* hübnerite (MnWO4), pair of Mn_W and W_Mn antisite defects, charge: 0: ML-DFT-r2SCAN swap energy ΔE_swap for two nearby atoms 2.99 eV
* K2PbZrTe4 (space group P2/m): ML-r2SCAN+rVV10 G-modulus 17.9 GPa
* TaNbAl2Br16 (space group P6_3/mmc): ML-r2SCAN+rVV10 estimated band gap Eg 1.51 eV
* Bi2As2O5Se (space group P-1): ML-r2SCAN+D4 ε(0) 23.7
* V4Mn5Zn (space group P4/mmm): ML-DFT-r2SCAN plasma frequency 3.65 eV
* Gd2Co7-type La2Ni7: ML-DFT-r2SCAN plasma frequency 2.32 eV
* Sc6PdGa2(010) slab (space group Immm): ML-DFT-r2SCAN γ_surf 1.40 J m-2
* TiRh6Ir (space group Fm-3m): ML-DFT-r2SCAN bulk modulus 285 GPa
* BaZnSi(100) slab (space group I4_1md): ML-RPBE E_ads(N) from RPBE -0.56 eV
* orthorhombic YAlO3 (110) deposited on chalcopyrite CuAlTe2 (110), lattice match 2: ML-r2SCAN+rVV10 (remark: this method failed a lab check) work of separation per unit area 1.11 J m-2
* CaAlSi (space group P-6m2), neutral calcium vacancy defect (Vac_Ca), Ca-rich: ML-DFT-r2SCAN formation enthalpy 2.14 eV
* CuGa2/β-Ga2O3 (100) stack: ML-r2SCAN with HSE06 band edges (remark: this method failed a lab check) Ec − EF at the interface 0.41 eV
* NaIn3Fe2Se6 (space group P4/m), (130) surface: ML-DFT-r2SCAN γ_surf 0.25 J m-2
* SrAl2Si2(0001) slab (space group P6_3/mmc): ML-DFT-r2SCAN γ_surf 0.94 J m-2
* α-Ga (001) contact on cubic GaP (110): ML-r2SCAN+rVV10 with HSE06 band edges (remark: this method failed a lab check) Ec − EF at the interface 1.41 eV
* PtIn6Si2O9 (space group Fm-3m): ML-DFT-r2SCAN effective mass (holes) 4.1 m₀